## Cd2GeSiP4 (space group I-4), Ga on Si's site
ML-DD-RSH-CAM results
remark: further charges may be stable
trap level Et − Ev (1-/0): 0.04 eV

## AuBaSF (space group Cmme, No. 67), antisite sulfur on the fluorine sublattice
ML-r2SCAN with HSE06 band edges results
remark: further charges may be stable
trap level Et − Ev (1-/0): 0.06 eV

## Ru2Si3 (space group Pbcn, No. 60), phosphorus incorporated on the silicon sublattice
ML-HSE06 results
remark: further charges may be stable
trap level Et − Ev (1-/0): 1.09 eV

## BaNi3C4O12 (space group R32, No. 155), oxygen vacancy
ML-DD-RSH-CAM results
remark: further charges may be stable
trap level Et − Ev (1-/0): 6.07 eV

## Sr4As2O (space group I4/mmm), Si on As's site
ML-r2SCAN+rVV10 with HSE06 band edges results
remark: further charges may be stable
trap level Et − Ev (1-/0): 0.81 eV

## SrSiTeO6 (space group P312, No. 149), nitrogen incorporated on the tellurium sublattice
ML-HSE06 results
remark: further charges may be stable
trap level Et − Ev (1-/0): 2.36 eV

## AlGaSrTe4 (space group P4/nbm, No. 125), nitrogen incorporated on the tellurium sublattice
ML-r2SCAN+rVV10 with HSE06 band edges results
remark: further charges may be stable
trap level Et − Ev (1-/0): 0.39 eV

## ordered Cd0.125Zn0.875Se (space group F-43m, No. 216), lithium incorporated on the zinc sublattice
ML-r2SCAN with HSE06 band edges results
remark: further charges may be stable
trap level Et − Ev (1-/0): 0.11 eV

## CuLa3GeS7 (space group P31m, No. 157), nitrogen incorporated on the sulfur sublattice
ML-r2SCAN+rVV10 with HSE06 band edges results
remark: further charges may be stable
trap level Et − Ev (1-/0): 0.65 eV

## CdGaAsS (space group P3), As vacancy
ML-HSE06 results
remark: further charges may be stable
trap level Et − Ev (1-/0): 1.05 eV

## VBiCa2O6 (space group Cmc21, No. 36), tin incorporated on the bismuth sublattice
ML-r2SCAN with HSE06 band edges results
remark: further charges may be stable
trap level Et − Ev (1-/0): 2.25 eV

## Zn2GeSiAs4 (space group I-4, No. 82), arsenic vacancy
ML-HSE06 results
remark: further charges may be stable
trap level Et − Ev (1-/0): 0.63 eV

## In2S3 (space group Cc, No. 9), nitrogen incorporated on the sulfur sublattice
ML-r2SCAN+rVV10 with HSE06 band edges results
remark: further charges may be stable
trap level Et − Ev (1-/0): 0.74 eV

## MgRb2GeTe4 (space group C2, No. 5), antisite magnesium on the germanium sublattice
ML-HSE06 results
remark: further charges may be stable
trap level Et − Ev (1-/0): 0.63 eV

## rocksalt AlN, silicon incorporated on the aluminum sublattice
ML-r2SCAN with HSE06 band edges results
remark: further charges may be stable
trap level Et − Ev (1-/0): 5.23 eV

## CdGaSbSe (space group R3m), C on Sb's site
ML-r2SCAN+rVV10 with HSE06 band edges results
remark: further charges may be stable
trap level Et − Ev (1-/0): 0.01 eV